Machine-learning estimates, not calculations

{"compound": "I4/mmm Gd2BiO2(001) on R-3m CuRhO2(10-14)", "method": "ML-r²SCAN+rVV10", "remark": "this method failed a lab check: work of separation", "work of separation (WoS) [J/m2]": 3.8}